Learned estimates of DFT results for possibly hypothetical materials:

TaCaRbF₈ [R3m, No. 160] was studied in ML-r2SCAN+rVV10, where its predicted electronic band gap equals 6.24 eV. SmAu3Al7 [R-3c] was studied in ML-r2SCAN meta-GGA (remark: 4f levels left out), where its predicted electronic band gap equals 0.00 eV. Cu₂CrMn₈MgO₁₂ [C2/m, No. 12] was studied in ML-r2SCAN+U, where its predicted electronic band gap equals 1.06 eV. Y2MoO6 [C2/c] was studied in ML-r2SCAN meta-GGA, where its predicted electronic band gap equals 2.37 eV.